# Surrogate-model predictions for materials that may not exist (not first-principles results)

We ran ML-DFT (r2SCAN) on neutral v_{O} in NbTaO5 in P-1 (μ_O at the O-rich limit) and found that its energy of formation is 5.36 eV. When CrSBr (2L) is calculated with ML-r2SCAN+rVV10 (remark: this method failed a lab check), the energy per unit area required to separate the layers is 0.239 J/m². We ran ML-hybrid DFT (HSE06) on Li_{Zn} in LaZnAsO in P4/nmm (remark: further charges may be stable) and found that its (0/−1) thermodynamic transition level above the valence band edge is 0.01 eV. We ran ML-hybrid DFT (HSE06) on LiYTiON2 in P3m1 and found that its predicted bandgap energy is 2.30 eV. We ran ML-DFT (r2SCAN) on KBaBiTeO6 in R3 and found that its E_form is -1.82 eV/atom. When a NiSi2 (111) contact to ML α-In2Se3 (tetrahedral In down) is calculated with ML-r2SCAN+rVV10 with HSE06 band edges (remark: this method failed a lab check), the φ_Bn is 0.51 eV. We ran ML-DFT (r2SCAN) on NbPt2 on top of O-terminated diamond (110) and found that its energy per unit interface area is 0.00 J/m². We ran ML-r2SCAN with HSE06's shift on Si32.8Al3.2O51.2N12.8 glass (remark: a learned potential made the glass; this method failed a lab check) and found that its predicted Tauc band gap is 5.93 eV.